Machine-learning estimates, not calculations

crystal & system & method & pair binding energy for a Fermi level at the conduction band's bottom [eV] \\
\hline
monoclinic ZrO2 & extra Cr atom between lattice sites and an extra O atom between lattice sites side by side & ML-HSE06 & -0.05 \\